Si22As15S29Se34 glass | an ML model of a learned potential | ρ 2.78 g/cm³
As57Se43 glass | an ML model of a learned potential | ρ 4.31 g/cm³
Si0.76Ta0.2Ti0.04O1.072N0.685 glass | an ML model of a learned potential | ρ 3.84 g/cm³
Si15Sb6Te79 glass | an ML model of a learned potential | ρ 5.16 g/cm³
28.8Al2O3-48.5SiO2-22.7Y2O3 glass (mol%) | an ML model of a learned potential | ρ 3.46 g/cm³
amorphous Al77Si18La5 oxide | an ML model of a learned potential | ρ 3.04 g/cm³
As26Ge11Si5Te53S5 glass | an ML model of a learned potential | ρ 4.96 g/cm³
amorphous Si45Sr37La9Al9 oxide | an ML model of a learned potential | ρ 3.68 g/cm³
91.3SiO2-8.7Ga2O3 glass (mol%) | an ML model of a learned potential | ρ 2.39 g/cm³
amorphous Be52Ga48 oxynitride with 32% N | an ML model of a learned potential | ρ 3.77 g/cm³
65SiO2-27.4Y2O3-7.6SrO glass (mol%) | an ML model of a learned potential | ρ 3.77 g/cm³
54.7GeO2-16.3Ta2O5-19.8MgO-9.3TiO2 glass (mol%) | an ML model of a learned potential | ρ 4.70 g/cm³